Machine-learning estimates, not calculations

crystal  functional  work of separation W_sep [J/m²]
niobium phosphide (101)/PtSn2(110)  ML-r2SCAN+rVV10  1.82
orthorhombic barium titanate (100)/potassium bromide (100)  ML-r2SCAN+rVV10  0.47